Estimated by a model fitted to DFT

formula	functional	remark	result
P4/mmm MnIr(112) on Fm-3m Mg2Si(111)	ML-r2SCAN+rVV10	this method failed a lab check: work of separation	work of separation (WoS) 2.74 J m-2
R-3m Sr3V2O8(01-12) on P42/nmc ZrO2(001)	ML-r2SCAN+rVV10	-	work of separation (WoS) 0.98 J m-2
ThO₂ (111) with a MoSi₂ (110) overlayer	ML-r2SCAN+rVV10	this method failed a lab check: work of separation	work of separation (WoS) 1.05 J m-2
TiB (001) with a NbO (100) overlayer	ML-r2SCAN+rVV10	-	work of separation (WoS) 5.87 J m-2
cubic SrZrO₃ (110) with a Pb (100) overlayer	ML-r2SCAN+rVV10	this method failed a lab check: work of separation	work of separation (WoS) 0.51 J m-2
Cu(111) on BaO(001) (rock salt structure)	ML-r2SCAN+rVV10	this method failed a lab check: a work of adhesion's change between two substrates	interfacial cleavage energy 0.85 J m-2
Na (100) with an YPd₃ (111) overlayer	ML-r2SCAN+rVV10	-	work of separation (WoS) 1.34 J m-2
CaMg₂Bi₂ (0001) with a ZnSe (100) overlayer	ML-r2SCAN+rVV10	-	work of separation (WoS) 0.86 J m-2
P63/mmc Be(0001) on Cmmm Ta5B6(010)	ML-r2SCAN+rVV10	-	work of separation (WoS) 4.62 J m-2
CaZrO₃ (010) with an AlInN₂ (100) [wurtzite (11-20)] overlayer	ML-r2SCAN+rVV10	-	work of separation (WoS) 2.74 J m-2
Sr₂NI (101̄4) with a NiAl (110) overlayer	ML-r2SCAN+rVV10	this method failed a lab check: work of separation	work of separation (WoS) 1.13 J m-2
Pm-3m TbMg(110) on Cmcm ScGe(001)	ML-r2SCAN+rVV10	-	work of separation (WoS) 1.89 J m-2
TlF₃ (010) with a TaB₂ (101̄1) overlayer	ML-r2SCAN+rVV10	this method failed a lab check: work of separation	work of separation (WoS) 2.54 J m-2
P63/mmc Nb2AlC(0001) on P6/mmm LaCu2(10-11)	ML-r2SCAN+rVV10	-	work of separation (WoS) 3.17 J m-2
ZnF₂ (100) with a Nb₂C (201) overlayer	ML-r2SCAN+rVV10	this method failed a lab check: work of separation	work of separation (WoS) 1.86 J m-2
Pm-3n Mo3Ge(100) on Fm-3m ScSe(100)	ML-r2SCAN+rVV10	-	work of separation (WoS) 1.98 J m-2
CdBr₂ (0001) [4H polytype] with a LaCu₂ (101̄1) overlayer	ML-r2SCAN+rVV10	this method failed a lab check: work of separation	work of separation (WoS) 0.5 J m-2
Cu₂ZnGeS₄ (001) with a Ba₃GeO (010) overlayer	ML-r2SCAN+rVV10	-	work of separation (WoS) 1.13 J m-2
hexagonal YSi₂ (112̄0) with a Pt₂Ge (101̄0) overlayer	ML-r2SCAN+rVV10	-	work of separation (WoS) 2.71 J m-2
Im-3m V(110) on P63/mmc ZrNi3(10-10)	ML-r2SCAN+rVV10	-	work of separation (WoS) 5.04 J m-2
Hf₃Al₃C₅ (0001) with a Pb (111) overlayer	ML-r2SCAN+rVV10	-	work of separation (WoS) 1.81 J m-2
Li₂CeP₂ (0001) with a SrO₂ (001) overlayer	ML-r2SCAN+rVV10	-	work of separation (WoS) 0.67 J m-2
Ag₂BaSnSe₄ (010) with a V (111) overlayer	ML-r2SCAN+rVV10	this method failed a lab check: work of separation	work of separation (WoS) 2.84 J m-2
KHoS₂ (101̄4) with a BaNb₄O₆ (001) overlayer	ML-r2SCAN+rVV10	this method failed a lab check: work of separation	work of separation (WoS) 1.5 J m-2